Approximate values from a learned model (not calculations).

[ML-r²SCAN+rVV10] In6Ag2TeAs4S3 (Cmcm), at 300 K: median speed (heat carriers) = 1.49 km/s
[ML-r²SCAN with HSE06 band edges] TiBaN2 (P4/nmm), interstitial N, in the growth regime where the defect forms most readily (remark: further charges may be stable): formation energy with Fermi level at valence band top (charge 0) = 2.63 eV
[ML-DFT-r2SCAN] SnCoCuS4 (Imma): hole Frohlich coupling = 0.39
[ML-DFT-r2SCAN] Ni2SnAl (I4/mmm): plasmonic quality −ε1/ε2 at 633 nm = 0.09
[ML-r²SCAN shifted to the HSE06 gap] V2SrO6 (Pbam): direct absorption at 589 nm = 0.0 per μm
[ML-DFT-r2SCAN] RhSiCuMg (F-43m): plasmonic quality −ε1/ε2 at 633 nm = 0.48
[ML-DFT-r2SCAN] Mn4Ag4O13 (F-43m): lead of parallel spins over the best other order = -4 meV per magnetic atom
[ML-r²SCAN+U] Ti3NiEu4O12 (P-1): vibrational free energy (200 K) = 45.5 meV/atom